Estimates for ideal, clean interfaces

Calculations on R-3m Bi(01-12) on Pnma NiSi(011) with surrogate r2SCAN+rVV10 yield a work of separation of 1.33 J/m².
Calculations on Sr4P2O(001) (I4/mmm) on Si(100) (Fd-3m) with surrogate r2SCAN+rVV10 yield a work of separation of 1.42 J/m².
With surrogate r2SCAN+rVV10, we obtain for Fm-3m ThSe(100) on P63/mmc Zn(0001) a work of separation of 1.26 J/m².
Calculations on Pm-3m LuPd(110) on P63/mmc CrSb(0001) with surrogate r2SCAN+rVV10 yield a work of separation of 2.09 J/m².
Calculations on HfGe2(021) (Cmcm) on Re(0001) (P63/mmc) with surrogate r2SCAN+rVV10 yield a work of separation of 3.53 J/m².
With surrogate r2SCAN+rVV10, we obtain for Yb(111) (Fm-3m) on FeAl6(001) (Cmcm) a work of separation of 2.22 J/m².
With surrogate r2SCAN+rVV10, we obtain for YSi(111) (Cmcm) on Rh2P(111) (Fm-3m) a work of separation of 2.86 J/m².
Calculations on Fm-3m Co(110) on Pm-3m CsBr(110) with surrogate r2SCAN+rVV10 (remark: this method failed a lab check: work of separation) yield a work of separation of 0.55 J/m².
Calculations on MoP(10-11) (P-6m2) on Sr2Sn(001) (Pnma) with surrogate r2SCAN+rVV10 (remark: this method failed a lab check: work of separation) yield a work of separation of 1.78 J/m².
With surrogate r2SCAN+rVV10, we obtain for Pt(110) (Fm-3m) on CaPtF6(01-12) (R-3) (remark: this method failed a lab check: work of separation) a work of separation of 0.8 J/m².
With surrogate r2SCAN+rVV10, we obtain for P42/mnm IrO2(101) on P6/mmm La10Si8O3(10-10) a work of separation of 3.6 J/m².
Calculations on Pm-3m YbIn(111) on Pm-3m LuMg(100) with surrogate r2SCAN+rVV10 yield a work of separation of 2.31 J/m².
Calculations on a film of CuZn(110) on brookite-type TiO2(110) with surrogate r2SCAN+rVV10 (remark: this method failed a lab check: a work of adhesion's change between two substrates) yield a work of separation of 0.59 J/m².
Calculations on BaNb7O9(001) (P4/mmm) on V3B2(100) (P4/mbm) with surrogate r2SCAN+rVV10 yield a work of separation of 2.86 J/m².
With surrogate r2SCAN+rVV10, we obtain for ScAl3(110) (Pm-3m) on ZnSnP2(110) (I-42d) (remark: this method failed a lab check: work of separation) a work of separation of 1.95 J/m².
With surrogate r2SCAN+rVV10, we obtain for Pm-3m ZrIr3(111) on C2/c Pd5B2(100) a work of separation of 4.28 J/m².
Calculations on I41/amd Mo2N(101) on F-43m YNiBi(110) with surrogate r2SCAN+rVV10 (remark: this method failed a lab check: work of separation) yield a work of separation of 2.91 J/m².
Calculations on Ti3InN(111) (Pm-3m) on Ti5Si3(10-10) (P63/mcm) with surrogate r2SCAN+rVV10 yield a work of separation of 3.7 J/m².
With surrogate r2SCAN+rVV10, we obtain for Hf2N2S(0001) (P-3m1) on Ba2ZnN2(101) (I4/mmm) a work of separation of 0.64 J/m².
With surrogate r2SCAN+rVV10, we obtain for Sr3GaN3(0001) (P63/m) on MgCl2(0001) (P-3m1) a work of separation of 0.29 J/m².
With surrogate r2SCAN+rVV10, we obtain for F-43m InAs(110) on R-3c NdAlO3(11-20) a work of separation of 0.78 J/m².
Calculations on P63/mmc NiSb(10-11) on Fm-3m PbF2(111) with surrogate r2SCAN+rVV10 (remark: this method failed a lab check: work of separation) yield a work of separation of 0.79 J/m².
Calculations on C(0001) (P63/mmc) on La2O2S(01-11) (P-3m1) with surrogate r2SCAN+rVV10 (remark: this method failed a lab check: work of separation) yield a work of separation of 0.3 J/m².
Calculations on HfN(100) (Fm-3m) on TiSi2(010) (Cmcm) with surrogate r2SCAN+rVV10 yield a work of separation of 2.65 J/m².
With surrogate r2SCAN+rVV10, we obtain for P-31m CdAs2O6(10-12) on R-3c AlF3(01-12) a work of separation of 0.95 J/m².
Calculations on PbZrO3(001) (Pbam) on AuI(001) (P42/ncm) with surrogate r2SCAN+rVV10 yield a work of separation of 0.36 J/m².
Calculations on Fm-3m SrCl2(111) on R-3 Ba2BiSbO6(01-12) with surrogate r2SCAN+rVV10 yield a work of separation of 0.51 J/m².
With surrogate r2SCAN+rVV10, we obtain for ScB12(110) (Fm-3m) on Pd3S(110) (Cmcm) a work of separation of 3.27 J/m².
With surrogate r2SCAN+rVV10, we obtain for Pd(100) (Fm-3m) on Pd7Se2(001) (P21/c) a work of separation of 2.98 J/m².
Calculations on P-3m1 Ag2F(10-10) on P-3m1 PtSe2(0001) with surrogate r2SCAN+rVV10 yield a work of separation of 0.68 J/m².
Calculations on LiGa(110) (Fd-3m) on LaZn(110) (Pm-3m) with surrogate r2SCAN+rVV10 yield a work of separation of 1.65 J/m².
Calculations on P42/mnm V8N(110) on Pm-3m LiTl(100) with surrogate r2SCAN+rVV10 yield a work of separation of 2.65 J/m².